CsScGeS3 [P21/m], at 300 K
functional: ML-r²SCAN+rVV10
isotopically pure lattice thermal conductivity: 2.04 W/(m K)

YZn3As3 [Pnma]
functional: ML-r²SCAN+rVV10
mean lattice thermal conductivity with one isotope of each element at 300 K by the Boltzmann equation in r2SCAN: 1.99 W/(m K)

ZnB2S4 [I-4], temperature: 300
functional: ML-r2SCAN
mean lattice thermal conductivity with one isotope of each element at 300 K by the Boltzmann equation in r2SCAN: 19.6 W/(m K)

Be<sub>3</sub>SiB<sub>2</sub> [P4<sub>2</sub>/nmc, no. 137]
functional: ML-r2SCAN
mean lattice thermal conductivity with one isotope of each element at 300 K by the Boltzmann equation in r2SCAN: 26.8 W/(m K)

Y<sub>2</sub>Hg<sub>3</sub>Se<sub>6</sub>S<sub>4</sub> [Fddd, no. 70]
functional: ML-r²SCAN+rVV10
mean lattice thermal conductivity with one isotope of each element at 300 K by the Boltzmann equation in r2SCAN: 0.64 W/(m K)

KBaAlMoO6 [F-43m], at 300 K
functional: ML-r²SCAN+U
isotopically pure lattice thermal conductivity: 7.8 W/(m K)

Ga2Al2SnSe4 [C2], temperature: 300
functional: ML-r²SCAN+rVV10
mean lattice thermal conductivity with one isotope of each element at 300 K by the Boltzmann equation in r2SCAN: 6.8 W/(m K)

YMnInO<sub>5</sub> [P2<sub>1</sub>/c, no. 14], at 300 K
functional: ML-r²SCAN+U
isotopically pure lattice thermal conductivity: 5.2 W/(m K)

SrTiO<sub>3</sub> [P-1, no. 2], at 300 K
functional: ML-r²SCAN+U
isotopically pure lattice thermal conductivity: 2.40 W/(m K)

ScSbO<sub>4</sub> [P-1, no. 2]
functional: ML-r2SCAN
mean lattice thermal conductivity with one isotope of each element at 300 K by the Boltzmann equation in r2SCAN: 10.5 W/(m K)

VO(SO4) [P4/n], at 300 K
functional: ML-r²SCAN+U+rVV10
isotopically pure lattice thermal conductivity: 10.3 W/(m K)

Li5NiOF5 [P4/mmm], at 300 K
functional: ML-r²SCAN+U+rVV10
isotopically pure lattice thermal conductivity: 9.2 W/(m K)

CaGa<sub>2</sub>S<sub>4</sub> [Fddd, no. 70], at 300 K
functional: ML-r2SCAN
isotopically pure lattice thermal conductivity: 2.51 W/(m K)

BeS [F-43m, no. 216]
functional: ML-r2SCAN
mean lattice thermal conductivity with one isotope of each element at 300 K by the Boltzmann equation in r2SCAN: 174 W/(m K)

EuMg2Sb2 [P-3m1], at 300 K
functional: ML-r2SCAN
isotopically pure lattice thermal conductivity: 6.6 W/(m K)

BaSrMgTe3 [#62], evaluated at temperature T = 300 K
functional: ML-r²SCAN+rVV10
isotopically pure lattice thermal conductivity: 1.06 W/(m K)